Estimates, from a fitted model

compound | ML-estimated energy of formation [eV per atom]
CaZn₃I₆Cl₂: -1.2
Sb2H14Rh3O15F3: -1.2
LiCd₁₃: -0.04
Mg(FeF₄)₂: -2.9
CrCu₀.₀₅Ag₀.₉₅Se₂: -0.52
LiSmF₄ [P-6, No. 174]: -4.1
Cr₂Pt: -0.16
YbRhO3: -2.3